Within ML-HSE06 with spin–orbit coupling, In0.0625Al0.75Ga0.1875N/Al0.875Ga0.125N on In0.1875Al0.8125N(0001) (remark: this method failed a lab check) is found to have an electron barrier from the first layer into the second of 0.43 eV.
The (01-2) surface of NiAuTe (P1) was studied in ML-r2SCAN, where its work function equals 4.74 eV.
the a-SiO2/a-HfO2 heterostructure with a ternary oxide interlayer of 75 cation% W and 25 cation% Mg was studied in ML-r2SCAN (remark: a learned potential made the glass; this method failed a lab check; the HfO2 is largely crystalline), where its threshold shift equals -0.194 V.
The (211) face of YSc2WRu4 (#227) was studied in ML-r2SCAN, where its surface energy equals 2.25 J/m².